Surrogate-model predictions

* silicon, Mn interstitial adjacent to one C atom in an interstitial position: estimated HSE06 complex binding energy for total charge -1 2.23 eV
* hafnon (HfSiO4), vacancy left by a missing O atom paired with one Zn atom in place of a host Si atom at nearest-neighbour distance: ML-predicted HSE06 pair binding energy for a Fermi level at mid-gap 2.48 eV
* wurtzite AlN (P63mc), complex of an interstitial N atom and Li on the Al sublattice at nearest-neighbour separation: surrogate HSE06 complex binding energy, Li_Al(+1) + N_i(+2) → Li_Al–N_i(+3) 2.9 eV
* zircon, ZrSiO4, complex of Ag at a Si site and substitutional C on the Zr sublattice: surrogate HSE06 binding energy (positive if they attract) (Ag_Si(0) + C_Zr(+1) → Ag_Si–C_Zr(+1)) 1.83 eV
* zinc-blende GaAs (F-43m), F substituting for As next to Se substituting for As: ML-HSE06 neutral-state association energy 0.48 eV
* monoclinic ZrO2 (P21/c), Ta at a site normally held by Zr directly beside a single K interstitial: ML-predicted HSE06 energy released by the reaction Ta_Zr(+1) + K_i(+1) → Ta_Zr–K_i(+2) -0.06 eV
* zinc-blende CdTe (F-43m), C at a site normally held by Cd as a nearest neighbour of the Cd vacancy: ML-estimated HSE06 binding energy for C_Cd(+2) + v_Cd(-2) → C_Cd–v_Cd(0) 1.28 eV
* 4H-SiC, Cl on C's site next to interstitial Na: ML-predicted HSE06 binding energy, neutral complex from neutral partners 1.47 eV
* β-Si3N4, interstitial K next to interstitial O: ML-predicted HSE06 binding energy for all-neutral constituents 4.28 eV
* litharge-type SnO, C_Sn-F_O complex: surrogate HSE06 complex binding energy for total charge +3 0.39 eV
* 2H-MoS2 (P63/mmc), Nb_Mo-O_i pair: ML-estimated HSE06 complex binding energy for total charge -1 0.08 eV
* C (Fd-3m), vacancy of C next to interstitial Li: ML-predicted HSE06 binding energy for E_F pinned at mid-gap 4.86 eV
* α-Al2O3, titanium atom occupying an aluminum site beside a tantalum atom occupying an aluminum site: estimated HSE06 Fermi-level-dependent binding energy at mid-gap 0.18 eV
* monoclinic HfO2 (P21/c), Fe on Hf's site next to Ta on Hf's site: ML-estimated HSE06 binding energy of the -1 complex 0.65 eV
* h-BN (P63/mmc), Ba at a B site beside B at a N site: ML-estimated HSE06 binding energy (positive if they attract) (between neutral defects) 2.58 eV
* monoclinic Ga2O3, single In atom replacing Ga directly beside the Nb_Ga substitutional defect: ML-HSE06 energy gain upon In_Ga(0) + Nb_Ga(0) → In_Ga–Nb_Ga(0) 0.04 eV